Rough figures, taken from calculations and perturbed at random

approximate HSE06 predicts that F on O's site next to W on Hf's site in Hf0.5Zr0.5O2 in hafnia's polar orthorhombic form, with Hf and Zr in alternate (001) planes has a 0/-1 ionization level above the VBM of 4.68 eV. approximate HSE06 gives Sn on Si's site next to interstitial O in α-quartz SiO2 (remark: the host may rearrange around Sn_Si–O_i(-1)) a 0/-1 level, VBM-referenced of 3.15 eV. approximate HSE06 gives As on Ge's site next to Sb on Ge's site in diamond-cubic Ge [Fd-3m] a +2/0 level relative to the VBM of 0.35 eV. approximate HSE06 predicts that a complex of substitutional Pt on the Si site and Al substituting for Si at nearest-neighbour separation in diamond cubic Si [Fd-3m] has a +1/0 level, VBM-referenced of 0.13 eV. approximate HSE06 predicts that an extra, interstitial N atom in w-AlN has a ε(-1/-3) − E_V of 5.38 eV. approximate HSE06 gives O on the N site paired with Si in place of one B atom in bulk hexagonal BN a ε(+1/0) referenced to the valence band edge of 2.78 eV. approximate HSE06 gives the Zn vacancy and a vacancy on the Zn sublattice on neighbouring sites in zinc-blende ZnS (remark: v_Zn–v_Zn(-4) is lower with its parts further apart; v_Zn–v_Zn(-4) may not be converged; v_Zn–v_Zn can rearrange into a lower defect) a thermodynamic charge transition level (-3/-4) from the valence band of 3.19 eV. approximate HSE06 predicts that the O_N-O_i complex in β-Si3N4 has a ε(0/-1) referenced to the valence band edge of 1.66 eV.